Estimates, from a fitted model

Columns: ML-estimated band gap [eV]; ML-estimated hardness [GPa]; ML-estimated Debye temperature θ_D [K]; ML-estimated thermal conductivity [W/mK]; ML-estimated formation enthalpy [eV atom⁻¹]
Cd0.96Hg0.04Se | 1.5, 0.8, 180, 3.6, -0.71
LiGaSb2Te3S2 | 1.0, 1.1, 191, 0.71, -0.48
Mn2TeO1.5S4.5 | 2.1, 2.4, 242, 1.8, -0.69
Ga2CoSe4 | 1.9, 3.5, 243, 3.5, -0.65
BaNi0.3Co0.7SO | 1.3, 3.7, 265, 1.5, -1.85
Lu0.1Tb0.9PO4 | 8.1, 7.5, 491, 6.2, -3.41
Ba2Na3MgSb3 | 0.9, 2.5, 224, 1.3, -0.84
Mn0.1Hg0.9Se | 0.9, 0.64, 138, 0.69, -0.29
Sr2GdNbO6 | 4.0, 6.7, 427, 2.2, -3.37
Na3MoHO4 | 3.5, 3.1, 373, 2.4, -1.85
CsBr2 (space group Pnma) | 3.0, 0.34, 101, 0.46, -1.42
Cd2BiPO6 | 3.3, 4.1, 314, 1.5, -1.82
Bi4Pb7S13 | 0.70, 0.71, 187, 0.72, -0.41
BaIr4In2Ge4 | 0.23, 7.1, 269, 2.8, -0.52
LiAlP2O7 | 8.4, 9, 687, 3.8, -2.82
Cs2RbFe0.6Co0.4Cl6 | 2.4, 1.1, 160, 0.78, -1.86
GaN0.99C0.01 | 3.3, 16, 633, 110, -0.73
LiPS2.1Se0.9 (space group C2/m) | 2.5, 1.4, 222, 2.2, -0.67
K4H3Se3O12F | 5.2, 1.3, 274, 1.1, -1.44
EuCa3O4 | 2.8, 6.9, 505, 5.1, -3.28
SrBaGe2Se6 | 2.2, 2.6, 196, 0.56, -1.19
Cs4SnSe4 | 2.5, 0.9, 118, 0.50, -1.24
Tl4PbS3 | 0.8, 0.64, 122, 0.59, -0.38
K3GaAs2 | 1.1, 1.5, 195, 1.3, -0.58
Ag1.96K0.04S4SiZn (space group Pc) | 3.2, 2.5, 259, 0.52, -0.66
SrMn2TeO9 | 1.9, 6.1, 377, 2.0, -1.86
K2Cd(GeSe3)2 | 2.2, 1.5, 169, 0.72, -0.77
CsSrPS3 | 3.5, 1.5, 198, 0.78, -1.44
K3Ta2As0.3P0.7S11 | 2.2, 1.4, 203, 0.9, -0.97
CuO7PbTi2 | 2.0, 7.0, 426, 2.3, -2.21
Sc0.2In0.8CuCa0.01O2 | 2.6, 5.3, 370, 4.6, -1.63
ZnAs2S6 | 2.3, 1.7, 218, 2.4, -0.27